formula & space group & system & method & remark & result \\
\hline
TiSn3O8 & Immm & Np on Sn's site & ML-HSE06 hybrid DFT & further charges may be stable & transition level ε(0/1+) measured from the VBM 1.21 eV \\
film of W(110) [Im-3m] on MoO2(10-1) [P21/c], fit 3 & - & - & ML-r²SCAN+rVV10 & this method failed a lab check & work of separation 3.34 J/m² \\
Cu3GaNb2 & P63/mmc & (21-30) facet & ML-r2SCAN meta-GGA & - & work function 4.30 eV \\
C12H14ClLiO2 & P21 & - & ML-r²SCAN+rVV10 & - & average electron effective mass 6.6 m_0 \\
Br2Cl6H2InNa & P-1 & - & ML-r²SCAN+U+rVV10 & - & hole effective mass 6.2 m_0 \\
BiAgMo2O8 & P-1 & - & ML-r2SCAN meta-GGA & - & bulk elastic modulus 67 GPa \\
monolayer SnSe/Cu(110) interface & - & - & ML-r²SCAN+rVV10 with HSE06 band edges & this method failed a lab check & Φ_Bn 0.56 eV \\
non-crystalline Ge61Te27Se12 (at.%) & - & - & ML-r2SCAN meta-GGA & a learned potential made the glass & static relative permittivity ε_r 26.4 \\